Approximate values: calculated results with some random noise added.

For antifluorite Be₂C(111) on cubic InP(111)B, the valence band discontinuity ΔEv (positive if higher in Be₂C) at the approximate r2SCAN+rVV10 with HSE06 band edges level of theory is 0.6 eV.
This section concerns P-3m1 HfS2(0001) on I41/amd TbAsO4(100) (remark: 4f levels left out), whose valence band discontinuity ΔEv (positive if higher in HfS₂) in approximate r2SCAN+rVV10 with HSE06 band edges is about 2.1 eV.
In this work, the valence band discontinuity ΔEv (positive if higher in InSe) for rhombohedral InSe(0001) on cubic Li₂S(111) at the approximate r2SCAN+rVV10 with HSE06 band edges level is -0.5 eV.
Q: What is the approximate r2SCAN+rVV10 with HSE06 band edges valence band discontinuity ΔEv (positive if higher in Sr₂NBr) for R-3m Sr2NBr(10-14) on F-43m SiC(110)? A: -0.9 eV.
The table lists the approximate r2SCAN+rVV10 with HSE06 band edges valence band discontinuity ΔEv (positive if higher in SrHfO₃) for Pnma SrHfO3(001) on P42/mnm MnF2(100) as -1.4 eV.
For the valence band discontinuity ΔEv (positive if higher in RbHoS₂) for rhombohedral RbHoS₂(101̄1) on orthorhombic Sc₂Se₃(001) (remark: 4f levels left out), the approximate r2SCAN+rVV10 with HSE06 band edges value is -0.97 eV.
The approximate r2SCAN+rVV10 with HSE06 band edges result for the valence band discontinuity ΔEv (positive if higher in LaP) of Fm-3m LaP(100) on I-42d AgInTe2(001) is 0.30 eV.
Approximate r2SCAN+rVV10 with HSE06 band edges valence band discontinuity ΔEv (positive if higher in ZrO₂) for cubic ZrO₂(110) on orthorhombic Gd₃NbO₇(100) (remark: 4f levels left out): 0.65 eV.
Note on I41/a BaWO4(101) on P42/mnm SnO2(101): valence band discontinuity ΔEv (positive if higher in BaWO₄) with approximate r2SCAN+rVV10 with HSE06 band edges is about 0.3 eV.
With the approximate r2SCAN+rVV10 with HSE06 band edges functional, the valence band discontinuity ΔEv (positive if higher in MoO₃) for orthorhombic MoO₃(100) on monoclinic HfS₃(001) works out to -2.83 eV.
Result for rhombohedral RbTbS₂(101̄4) on monoclinic As₂Se₃(010) (remark: 4f levels left out), approximate r2SCAN+rVV10 with HSE06 band edges level, valence band discontinuity ΔEv (positive if higher in RbTbS₂): about -0.02 eV.
